## monoclinic AgBiS3Sr in No. 11, at 300 K
ML-r²SCAN+rVV10 results
kL (no isotope scattering): 1.05 W/m·K

## tetragonal Ba2CuO6U in No. 87, at 300 K
ML-r²SCAN+U results
kL (no isotope scattering): 2.30 W/m·K

## GeNCl in R3m, at 300 K
ML-r²SCAN+rVV10 results
kL (no isotope scattering): 31.9 W/m·K

## Na2Sc3AlB2S9 in P-1, at 300 K
ML-DFT-r2SCAN results
kL (no isotope scattering): 1.42 W/m·K

## rhombohedral CaN2Sn in No. 166, at 300 K
ML-DFT-r2SCAN results
kL (no isotope scattering): 16.6 W/m·K

## LuMnAlSe4 in Imma, at 300 K
ML-DFT-r2SCAN results
kL (no isotope scattering): 3.3 W/m·K

## Hg4MnS5 in I-4, at 300 K
ML-r²SCAN+rVV10 results
kL (no isotope scattering): 0.52 W/m·K

## monoclinic Ag2Te3Ti in No. 12
ML-r²SCAN+rVV10 results
isotopically pure average lattice thermal conductivity at room temperature (r2SCAN, BTE): 0.94 W/m·K

## RbNa2VO4 in I-42m, at 300 K
ML-DFT-r2SCAN results
kL (no isotope scattering): 2.18 W/m·K

## orthorhombic MoO3 in No. 62, temperature: 300
ML-r²SCAN+rVV10 results
isotopically pure average lattice thermal conductivity at room temperature (r2SCAN, BTE): 8.5 W/m·K

## Na2ZnSnS4 in Pc, temperature: 300
ML-r²SCAN+rVV10 results
isotopically pure average lattice thermal conductivity at room temperature (r2SCAN, BTE): 2.03 W/m·K

## monoclinic ordered Rb0.5Na0.5VO3 in No. 15, at 300 K
ML-DFT-r2SCAN results
kL (no isotope scattering): 1.45 W/m·K

## hexagonal Ca4Mg6O40Sn15 in No. 186, temperature: 300
ML-DFT-r2SCAN results
isotopically pure average lattice thermal conductivity at room temperature (r2SCAN, BTE): 3.07 W/m·K

## triclinic F2MnP2S8V in No. 2, at 300 K
ML-r²SCAN+U results
kL (no isotope scattering): 2.67 W/m·K

## BaGe4O9 in P321, at 300 K
ML-DFT-r2SCAN results
kL (no isotope scattering): 3.4 W/m·K

## trigonal Bi2HgO4 in No. 164, temperature: 300
ML-DFT-r2SCAN results
isotopically pure average lattice thermal conductivity at room temperature (r2SCAN, BTE): 2.33 W/m·K

## MgBeSe2 in I-42d, at 300 K
ML-r²SCAN+rVV10 results
kL (no isotope scattering): 21.7 W/m·K

## 6H-Ba3NiO9Ru2, at 300 K
ML-r²SCAN+U results
kL (no isotope scattering): 3.9 W/m·K

## tetragonal Ba2NaO4Sc in No. 123, at 300 K
ML-DFT-r2SCAN results
kL (no isotope scattering): 3.4 W/m·K

## BiInS3 in P2, temperature: 300
ML-DFT-r2SCAN results
isotopically pure average lattice thermal conductivity at room temperature (r2SCAN, BTE): 1.20 W/m·K

## CaScAgTe3AtSe in P-1, at 300 K
ML-r²SCAN+rVV10 results
kL (no isotope scattering): 0.67 W/m·K

## tetragonal OPt4S3 in No. 115
ML-r²SCAN+rVV10 results
isotopically pure average lattice thermal conductivity at room temperature (r2SCAN, BTE): 49 W/m·K

## tetragonal ordered Hf0.5Ti0.5O2 in No. 115
ML-DFT-r2SCAN results
isotopically pure average lattice thermal conductivity at room temperature (r2SCAN, BTE): 4.7 W/m·K

## triclinic Br4KSc in No. 2
ML-DFT-r2SCAN results
isotopically pure average lattice thermal conductivity at room temperature (r2SCAN, BTE): 0.44 W/m·K